These calculated values have been blurred a little, so none is exact.

Note on CdS (10-10) [P6_3mc] deposited on SrNb2O6 (101) [P2_1/c]: VBO (CdS relative to SrNb2O6) with approximate r2SCAN+rVV10 with HSE06 band edges is about 1.54 eV.
Checked the approximate DFT (r2SCAN) pair binding energy for La(Hf)[0] + Nb(Hf)[+] ⇌ (La(Hf)-Nb(Hf))[+] (isolated defects minus complex) for La on Hf's site next to Nb on Hf's site in monoclinic HfO2 (P21/c) and got 0.35 eV.
For reference, the approximate r2SCAN+rVV10 with HSE06 band edges VBO (SnWO4 relative to ZnSnF6) for SnWO4 (010) [Pnna] deposited on ZnSnF6 (01-12) [R-3] is 4.6 eV.
The table lists the approximate hybrid DFT (HSE06) (0/+) donor level above the valence band for Ta incorporated on the Hf sublattice neighboring Zr incorporated on the Hf sublattice in HfO2 (Pca2_1) as about 4.63 eV.
With approximate DFT (r2SCAN), the segregation energy E_seg from the Si0.5Ge0.5 interior for selenium substituted for germanium or silicon at the interface of Si0.5Ge0.5 grown on Si(110) (incorporated dose: 1.19x10^14 at/cm2) (remark: the alloy is an ordered stand-in) is about 0.0 eV.
For N incorporated on the O sublattice neighboring N incorporated on the O sublattice in zircon (ZrSiO4), the (2-/0) transition level above the valence band expected from approximate PBE0 is 3.59 eV.
Density functional theory with approximate DFT (r2SCAN) puts the partitioning energy (bulk Ge minus bulk Si) for In in place of Ge or Si at the interface of Ge on Si(111) (1.95×10¹⁴ per cm²) at -0.4 eV.
Approximate PBE0 | N incorporated on the O sublattice neighboring Y incorporated on the Zr sublattice in m-ZrO2 | pair binding energy for N(O)[2+] + Y(Zr)[-] ⇌ (N(O)-Y(Zr))[+] (isolated defects minus complex) | 0.61 eV
The approximate hybrid DFT (HSE06) prediction for the metastable (+/2+) double donor level above the valence band of a C self-interstitial neighboring F at an interstitial site in 4H-SiC (remark: the host may rearrange around C_i–F_i(+1)) is about 0.3 eV.
Result for Cd_Ga or Cd_In at the In0.5Ga0.5P/GaAs(001) interface (incorporated dose: 0.78x10^14 at/cm2), approximate DFT (r2SCAN) level, segregation energy E_seg from the In0.5Ga0.5P interior: -0.17 eV.
Question: For a Sb monovacancy neighboring H at an interstitial site in GaSb (remark: v_Sb–H_i can rearrange into a lower defect), what is the (0/2+) transition level above the valence band in approximate hybrid DFT (HSE06)? Answer: about 0.17 eV.
At the approximate hybrid DFT (HSE06) level, the metastable (0/+) donor level below the conduction band for Si incorporated on the Ga sublattice neighboring an O self-interstitial in β-Ga2O3 (C2/m) is about 0.60 eV.
